Sc2ZnCuGa4 (Amm2)
functional: ML-r2SCAN meta-GGA
Poisson ratio: 0.25

Sr6PN2F3 (C2/m)
functional: ML-r2SCAN meta-GGA
Poisson ratio: 0.27

Zn2ZrScSr (I-4m2)
functional: ML-r2SCAN meta-GGA
Poisson ratio: 0.29

In3TiSb5O14 (Immm)
functional: ML-r2SCAN meta-GGA
Poisson ratio: 0.30

FeHoTeO6 (P-31c)
functional: ML-r²SCAN+U
Poisson ratio: 0.29

ScCuS2 (Pnma)
functional: ML-r²SCAN+rVV10
Poisson ratio: 0.30

Y10Ga3Si3 (P-62m)
functional: ML-r2SCAN meta-GGA
Poisson ratio: 0.20

Ga2Ba6O3N4 (P-1)
functional: ML-r2SCAN meta-GGA
Poisson ratio: 0.32

Al4ZnPt3La2 (Pbcm)
functional: ML-r2SCAN meta-GGA
Poisson ratio: 0.37

Ti2HfScN4 (P2/m)
functional: ML-r2SCAN meta-GGA
Poisson ratio: 0.21

AlCd6CrN2 (P4/mmm)
functional: ML-r2SCAN meta-GGA
Poisson ratio: 0.30

AlW4Nb5 (P4/mmm)
functional: ML-r2SCAN meta-GGA
Poisson ratio: 0.34

SrHgS2 (R-3m)
functional: ML-r²SCAN+rVV10
Poisson ratio: 0.40

RhNiMgTe4 (Imma)
functional: ML-r²SCAN+U
Poisson ratio: 0.36

Pr5Ru2O12 (C2/m)
functional: ML-r2SCAN meta-GGA
Poisson ratio: 0.31

In2Cu2NbPdZr2 (C2/m)
functional: ML-r2SCAN meta-GGA
Poisson ratio: 0.35

Lu2TaS (Cmcm)
functional: ML-r2SCAN meta-GGA
Poisson ratio: 0.26

CsDyMgSe3 (Cmcm)
functional: ML-r²SCAN+rVV10
Poisson ratio: 0.24

AuWNiSc2Y (Immm)
functional: ML-r2SCAN meta-GGA
Poisson ratio: 0.31

Ga3CrRh4 (R-3m)
functional: ML-r2SCAN meta-GGA
Poisson ratio: 0.32

InAg2Sm (Fm-3m)
functional: ML-r2SCAN meta-GGA
Poisson ratio: 0.36

Ti2Mg4O9 (C2/c)
functional: ML-r²SCAN+U
Poisson ratio: 0.29

ZnCu2Ca2 (Immm)
functional: ML-r2SCAN meta-GGA
Poisson ratio: 0.30

IrSc4Zr5N4 (P-3m1)
functional: ML-r2SCAN meta-GGA
Poisson ratio: 0.27